HfSn contact on c-BN(110) by ML-DFT (r2SCAN) -> energy per unit interface area 2.45 J m-2
ErGa2 contact on ZnO(000-1) by ML-DFT (r2SCAN) -> energy per unit interface area -3.19 J m-2
PtPb4 contact on AlGaN2(0001) by ML-DFT (r2SCAN) -> energy per unit interface area 1.51 J m-2
TiSi contact on AlGaSb2(001) by ML-DFT (r2SCAN) -> energy per unit interface area 1.17 J m-2
HfSi2 on Ga2AsP(110) by ML-DFT (r2SCAN) -> energy per unit interface area 0.70 J m-2
PdSb contact on InGaAs2(001) by ML-DFT (r2SCAN) -> energy per unit interface area 0.72 J m-2
YAg contact on Cd2SeTe(110) by ML-DFT (r2SCAN) -> energy per unit interface area -1.49 J m-2
PtSn2 contact on Si(110) by ML-DFT (r2SCAN) -> energy per unit interface area 0.62 J m-2
C49-TiSi2 contact on AlGaSb2(110) by ML-DFT (r2SCAN) -> energy per unit interface area 1.14 J m-2
NbZn3 contact on ZnO(000-1) by ML-DFT (r2SCAN) -> energy per unit interface area 0.97 J m-2
Pd2Ga contact on InAlAs2(001) by ML-DFT (r2SCAN) -> energy per unit interface area 0.81 J m-2
WGe2 on BeTe(001) by ML-DFT (r2SCAN) -> energy per unit interface area 1.46 J m-2
VN contact on O-terminated diamond(111) by ML-DFT (r2SCAN) -> energy per unit interface area -4.97 J m-2
Ti3Pt5 contact on InAlAs2(001) by ML-DFT (r2SCAN) -> energy per unit interface area 0.91 J m-2
Pt3Sn contact on diamond(001) by ML-DFT (r2SCAN) -> energy per unit interface area 4.13 J m-2
ZrCr2 contact on ZnS(001) by ML-DFT (r2SCAN) -> energy per unit interface area -0.23 J m-2